Estimates from a network trained on simulations for possibly hypothetical materials:

We ran an ML model of a dielectric-dependent hybrid with spin–orbit coupling on the junction between lead metastannate and Sr$_{0.5}$Ca$_{0.5}$ZrO$_3$, coherently strained to (001)-oriented Sr$_{0.5}$Pb$_{0.5}$SnO$_3$ (remark: this method failed a lab check) and found that its electron barrier from the first layer into the second is 1.9 eV. When the SrxCa1−xTiO3 (x = 0.5)/BiAlxSc1−xO3 (x = 0.75) heterojunction, (001) orientation, at the in-plane lattice constant of K0.5Ag0.5SbO3 is calculated with an ML model of a dielectric-dependent hybrid with spin–orbit coupling (remark: this method failed a lab check), the electron barrier from the first layer into the second is 0.1 eV. We ran an ML model of a dielectric-dependent hybrid with spin–orbit coupling on the junction between K$_{0.5}$Na$_{0.5}$TaO$_3$ and K$_{0.5}$Ag$_{0.5}$Ta$_{0.25}$Nb$_{0.75}$O$_3$, coherently strained to (001)-oriented SrHf$_{0.25}$Ti$_{0.75}$O$_3$ (remark: this method failed a lab check) and found that its electron barrier from the first layer into the second is -0.6 eV. We ran an ML model of a dielectric-dependent hybrid with spin–orbit coupling on PbHf0.25Ge0.75O3/PbTi0.25Ge0.75O3 on SrHf0.25Ti0.75O3(001) (remark: this method failed a lab check) and found that its electron barrier from the first layer into the second is -0.3 eV. We ran an ML model of a dielectric-dependent hybrid with spin–orbit coupling on the junction between lead metastannate and sodium antimonate, coherently strained to (001)-oriented GdScO$_3$ (remark: this method failed a lab check) and found that its electron barrier from the first layer into the second is -1.4 eV. We ran an ML model of a dielectric-dependent hybrid with spin–orbit coupling on the junction between β-Al$_{0.25}$In$_{0.25}$Ga$_{1.5}$O$_3$ and β-(Al$_{0.75}$In$_{0.25}$)$_2$O$_3$, coherently strained to (001)-oriented β-Al$_{0.75}$In$_{0.5}$Ga$_{0.75}$O$_3$ (remark: this method failed a lab check) and found that its electron barrier from the first layer into the second is 0.8 eV. We ran an ML model of a dielectric-dependent hybrid with spin–orbit coupling on the junction between β-(Al$_{0.375}$Ga$_{0.625}$)$_2$O$_3$ and β-Al$_{0.5}$In$_{0.25}$Ga$_{1.25}$O$_3$, coherently strained to (010)-oriented β-In$_{0.25}$Ga$_{1.75}$O$_3$ (remark: this method failed a lab check) and found that its electron barrier from the first layer into the second is -0.5 eV. When the junction between strontium germanate and potassium niobate, coherently strained to (001)-oriented LaGaO$_3$ is calculated with an ML model of a dielectric-dependent hybrid with spin–orbit coupling (remark: this method failed a lab check), the electron barrier from the first layer into the second is 0.5 eV. When the junction between KTa$_{0.75}$Nb$_{0.25}$O$_3$ and strontium titanate, coherently strained to (001)-oriented KTaO$_3$ is calculated with an ML model of a dielectric-dependent hybrid with spin–orbit coupling (remark: this method failed a lab check), the electron barrier from the first layer into the second is 0.3 eV. We ran an ML model of a dielectric-dependent hybrid with spin–orbit coupling on the junction between PbZr$_{0.5}$Ge$_{0.5}$O$_3$ and strontium stannate, coherently strained to (001)-oriented K$_{0.5}$Ag$_{0.5}$NbO$_3$ (remark: this method failed a lab check) and found that its electron barrier from the first layer into the second is -0.1 eV. We ran an ML model of a dielectric-dependent hybrid with spin–orbit coupling on the junction between β-Al$_{0.5}$Lu$_{0.5}$GaO$_3$ and β-Al$_{0.75}$In$_{0.25}$GaO$_3$, coherently strained to (−201)-oriented β-Ga$_2$O$_3$ (remark: this method failed a lab check) and found that its electron barrier from the first layer into the second is -0.2 eV. We ran an ML model of a dielectric-dependent hybrid with spin–orbit coupling on the junction between β-Al$_{1.25}$In$_{0.25}$Ga$_{0.5}$O$_3$ and β-Al$_{0.75}$In$_{0.25}$GaO$_3$, coherently strained to (001)-oriented β-Al$_{1.5}$In$_{0.5}$O$_3$ (remark: this method failed a lab check) and found that its electron barrier from the first layer into the second is -0.2 eV.